Estimates, from a fitted model

For each compound: ML-estimated band-gap energy [eV]; ML-estimated modulus of compression [GPa]; ML-estimated formation enthalpy [eV atom⁻¹]; ML-estimated modulus of rigidity [GPa]
Ba4Ti3O9Cl2: 3.62 70 -3.29 37
TiGeO4: 3.48 215 -2.60 100
Zn0.7Mn0.3S: 3.41 69 -1.02 27
ZnSc2S3.06Se0.94: 1.87 80 -1.79 32
In0.01Ga0.99N (space group F-43m): 3.15 196 -0.70 120
NaEuSbSe4 (space group Ama2): 1.17 31.9 -1.07 13
Tl2B2Se2.1Te4.9: 1.16 22.5 -0.12 10
chromium selenide bromide (CrSeBr) (space group Pmmn): 1.34 18.1 -0.87 16